Machine-learning estimates, not calculations

Bi(01-15) [R-3m] on W(110) [Im-3m] by surrogate r2SCAN+rVV10 → ideal work of separation 2.38 J m-2
P4/nmm WO3(001) on I-42m Cu2HgSiTe4(001) by surrogate r2SCAN+rVV10 → ideal work of separation 0.3 J m-2
ZrN(100) [Fm-3m] on Mo3Te4(10-11) [R-3] by surrogate r2SCAN+rVV10 → ideal work of separation 1.5 J m-2
AgLaOS(102) [P4/nmm] on PbBi2S4(001) [Pnma] by surrogate r2SCAN+rVV10 → ideal work of separation 1.06 J m-2
CuZn(110)/Si3N4(0001) (α-silicon nitride type) interface by surrogate r2SCAN+rVV10 (remark: this method failed its lab check) → ideal work of separation 1.43 J m-2
YSi(001) [Cmcm] on RbAu(110) [Pm-3m] by surrogate r2SCAN+rVV10 (remark: this method failed a lab check: work of separation) → ideal work of separation 1 J m-2
NbPd3(112) [I4/mmm] on PtGe(001) [Pnma] by surrogate r2SCAN+rVV10 → ideal work of separation 2.94 J m-2
Cmc21 BaZnF4(010) on I-42d AgInS2(110) by surrogate r2SCAN+rVV10 → ideal work of separation 0.62 J m-2
Mo(110)/CoO-terminated delafossite-type PtCoO2(01−11) interface by surrogate r2SCAN+rVV10 (remark: this method has passed no lab check, and failed one on pairs that react) → ideal work of separation 3.66 J m-2
Ir(111) [Fm-3m] on PtSb(10-10) [P63/mmc] by surrogate r2SCAN+rVV10 → ideal work of separation 2.39 J m-2
Co2AlSi2(0001) [P-3m1] on CuPN2(100) [I-42d] by surrogate r2SCAN+rVV10 (remark: this method failed a lab check: work of separation) → ideal work of separation 2.39 J m-2
FePd(001) [P4/mmm] on BaNb4O6(001) [P4/mmm] by surrogate r2SCAN+rVV10 → ideal work of separation 2.79 J m-2
YCu5(10-10) [P6/mmm] on Ni3N(11-21) [P6322] by surrogate r2SCAN+rVV10 → ideal work of separation 3.72 J m-2
Ca(001)/TiSi2(111) (C49 type) interface by surrogate r2SCAN+rVV10 (remark: this method has passed no lab check, and failed one on pairs that react) → ideal work of separation 2.01 J m-2
W(100) [Im-3m] on NdSe(100) [Fm-3m] by surrogate r2SCAN+rVV10 → ideal work of separation 2.36 J m-2
YOF(01-12) [R-3m] on RuSi(100) [P213] by surrogate r2SCAN+rVV10 → ideal work of separation 1.19 J m-2
Li(111) [Im-3m] on Mn2Au(110) [I4/mmm] by surrogate r2SCAN+rVV10 → ideal work of separation 1.91 J m-2
ZrC(100) [Fm-3m] on PbBr2(100) [Pnma] by surrogate r2SCAN+rVV10 (remark: this method failed a lab check: work of separation) → ideal work of separation 0.68 J m-2
P6/mmm AlB2(10-12) on I4/m Ga2Te5(100) by surrogate r2SCAN+rVV10 (remark: this method failed a lab check: work of separation) → ideal work of separation 0.69 J m-2
NbN(10-11) [P-6m2] on Hf5Te4(110) [I4/m] by surrogate r2SCAN+rVV10 → ideal work of separation 2.34 J m-2
CaAgP(10-10) [P-62m] on CdAs2(100) [I4122] by surrogate r2SCAN+rVV10 → ideal work of separation 1.31 J m-2
R-3m Bi2GeTe4(0001) on Fm-3m Xe(111) by surrogate r2SCAN+rVV10 → ideal work of separation 0.18 J m-2
CaSnO3(100) [Pnma] on Si(100) [Fd-3m] by surrogate r2SCAN+rVV10 → ideal work of separation 2.33 J m-2
Fd-3m LiGa(100) on Pm-3m Pd3Sn(100) by surrogate r2SCAN+rVV10 → ideal work of separation 3.23 J m-2
Hf2Te(001) [C2/m] on Ru2Si(010) [Pnma] by surrogate r2SCAN+rVV10 → ideal work of separation 2.3 J m-2
ZrO2(100) [P42/nmc] on InSe(0001) [R3m] by surrogate r2SCAN+rVV10 → ideal work of separation 0.48 J m-2
GaAs(110) [F-43m] on Na2S(111) [Fm-3m] by surrogate r2SCAN+rVV10 → ideal work of separation 0.32 J m-2
P63/mmc Ho(10-11) on I4/mcm W2B(211) by surrogate r2SCAN+rVV10 → ideal work of separation 3.83 J m-2
P63/mmc Pm(0001) on Pm-3m KHgF3(110) by surrogate r2SCAN+rVV10 (remark: this method failed a lab check: work of separation) → ideal work of separation 4.12 J m-2
HfB12(100) [Fm-3m] on Ca3Ti2O7(100) [Cmc21] by surrogate r2SCAN+rVV10 (remark: this method failed a lab check: work of separation) → ideal work of separation 2.26 J m-2
HfGe2(010) [Cmcm] on In6S7(001) [P21/m] by surrogate r2SCAN+rVV10 (remark: this method failed a lab check: work of separation) → ideal work of separation 1.42 J m-2
Pt2Ge(10-10) [P-62m] on Sr2GeSe4(010) [Ama2] by surrogate r2SCAN+rVV10 (remark: this method failed a lab check: work of separation) → ideal work of separation 1.03 J m-2